- amorphous HfO$_{2}$-ZrO$_{2}$-Al$_{2}$O$_{3}$ (molar ratio 78.9:15.8:5.3): ML-r2SCAN+rVV10 (remark: a learned potential made the glass) mass density ρ$_{m}$ 8.43 g/cm^3
- SrLaAuS3 (P21/m), (11-2) surface: ML-r2SCAN+rVV10 surface formation energy 0.64 J/m2
- As2 Ca2 Sr1(001) surface (P2$_{1}$/c): ML-r2SCAN+rVV10 ionization potential (IP) 3.26 eV
- Ac3 Cu4 Si4 (Immm): ML-r2SCAN incompressibility 87 GPa
- Ga2 O4 Pb1 (Ama2): ML-r2SCAN (remark: without LO-TO splitting) maximum zone-center phonon frequency (no LO-TO splitting) 786 cm-1
- KNbO3/AgTaO3 on PrScO3(001): an ML model of a dielectric-dependent hybrid with spin–orbit coupling (remark: this method failed a lab check) VBO (KNbO$_{3}$ relative to AgTaO$_{3}$) -0.36 eV
- amorphous Si$_{0.55}$Al$_{0.45}$O$_{0.91}$N$_{0.58}$: ML-r2SCAN (remark: a learned potential made the glass) dielectric constant κ (static) 7.6
- amorphous Se$_{40}$Ge$_{32}$Te$_{28}$: ML-r2SCAN with HSE06's shift (remark: a learned potential made the glass; this method failed a lab check) estimated optical band gap E$_{g}$ from the Tauc plot 0.93 eV